BeS(110)/c-BN(110) junction by ML-r2SCAN+rVV10 with HSE06 band edges → band offset CBM(BeS) − CBM(BN) -1.02 eV
MgSc2S4(100)/CuInSe2(110) junction by ML-r2SCAN+rVV10 with HSE06 band edges → band offset CBM(MgSc2S4) − CBM(CuInSe2) 0.46 eV
MoSe2(0001)/Ca4As2O(001) junction by ML-r2SCAN+rVV10 with HSE06 band edges → band offset CBM(MoSe2) − CBM(Ca4As2O) -1.17 eV
P4/nmm PrSF(001) on R-3m CaGa2As2(10-14) by ML-r2SCAN+rVV10 with HSE06 band edges (remark: 4f levels left out) → band offset CBM(PrSF) − CBM(CaGa2As2) -1.28 eV
cubic CdS(110)/KMgF3(110) junction, lattice match 2 by ML-r2SCAN+rVV10 with HSE06 band edges → band offset CBM(CdS) − CBM(KMgF3) -3.45 eV
MgV2O6(001)/RuSe2(100) junction by ML-r2SCAN+rVV10 with HSE06 band edges → band offset CBM(MgV2O6) − CBM(RuSe2) 0.88 eV
C2/c Ta2O5(100) on P63mc CdSe(0001)A by ML-r2SCAN+rVV10 with HSE06 band edges → band offset CBM(Ta2O5) − CBM(CdSe) 0.42 eV
Bi2TeO6(010)/Sr2TiO4(001) junction by ML-r2SCAN+rVV10 with HSE06 band edges → band offset CBM(Bi2TeO6) − CBM(Sr2TiO4) -0.41 eV
P3121 GeO2(10-10) on F-43m BN(110) by ML-r2SCAN+rVV10 with HSE06 band edges → band offset CBM(GeO2) − CBM(BN) -2.06 eV
Pnma GeSe(100) on Pnna BiNbO4(010) by ML-r2SCAN+rVV10 with HSE06 band edges → band offset CBM(GeSe) − CBM(BiNbO4) -1.02 eV
P43212 Y2Ge2O7(100) on P-43m Cu3TaSe4(100) by ML-r2SCAN+rVV10 with HSE06 band edges → band offset CBM(Y2Ge2O7) − CBM(Cu3TaSe4) 0.07 eV
Si(100)/BaZnO2(01-12) junction by ML-r2SCAN+rVV10 with HSE06 band edges → band offset CBM(Si) − CBM(BaZnO2) -0.29 eV